Surrogate-model predictions

formula & case & functional & result \\
\hline
InP (indium phosphide) & interstitial yttrium diffusion, 3+ charge state & ML-HSE & migration barrier 1.54 eV \\
monoclinic gallium oxide & (Li$_{Ga}$ + Cl$_{O}$) complex & surrogate HSE & pair binding energy (Fermi level at the host's own trapped hole's level, positive = bound) 0.79 eV \\